Estimates, from a fitted model

Columns: ML-estimated C_44 [GPa]; ML-estimated Debye temperature [K]
BaF3K: 15, 280
Ce0.9B0.1S1.915: 31, 290
GeSeO: 19, 230
ZrC0.752Si0.188: 150, 620
Fe0.22Ni0.78: 130, 450
Mn2.9502Sr0.0298O4: 66, 500
Ce0.2Gd0.8: 22, 160
Zn0.74Fe0.18Mg0.08Al1.9104Ga0.0796O4: 140, 740